Estimates, from a fitted model

Columns: ML-estimated modulus of compression [GPa]; ML-estimated highest phonon frequency [cm⁻¹]
RbCaMg$_2$F$_7$ = 65 590
Te$_4$PtAu = 53 170
hexagonal Ti$_2$Ga$_2$N (space group P6$_3$/mmc) = 152 570
Co$_4$O$_5$ = 213 640
Mo$_{3.34}$Re$_{1.66}$Si$_3$ = 257 490
cubic Sr$_2$FeH$_6$ (space group Fm$\bar{3}$m) = 52 1700
Nd$_2$S$_2$O$_7$ = 87 1000
Sb3Ru (space group Im-3) = 102 240
Lu$_4$Mo$_2$O = 103 430
rubidium beryllium phosphate = 60 1200
tetragonal CeAl$_2$C$_2$ (space group P4/mbm) = 135 710
Er$_2$AgSbS$_5$ = 59 330
Hg0.2Cd0.8S (space group P63mc) = 59 310
In2Te1.9S0.1Se = 26.2 280
manganese(IV) chloride = 12.5 430
B2S2O = 14.4 1500
Mo$_3$Pb = 208 240
TiHfNiS = 154 370
DyMoFe = 118 270
CaCu$_3$O$_4$ = 95 580
Ti$_3$Ge = 119 320
In$_3$CuAg$_3$Se$_7$ = 50.0 220
Co0.95Ir0.05N = 209 650
CsNdS$_2$O$_8$ = 44.4 1200
Mn4Sb1.8Al0.2O9 = 153 740
Ho$_{0.06}$Tb$_{0.94}$Ni$_{0.74}$Bi$_{1.9}$ = 76 180
Rb$_3$NiS$_2$ = 21.0 360
Na$_2$Si = 24.3 350
Pd$_2$In = 145 200
NaTm(SO$_4$)$_2$ = 58 1200
Zn0.96Cu0.03Pb0.0098Sr0.0002CO3 = 126 1500
cubic Ta$_{0.85}$Pt$_{0.15}$ (space group Im$\bar{3}$m) = 235 220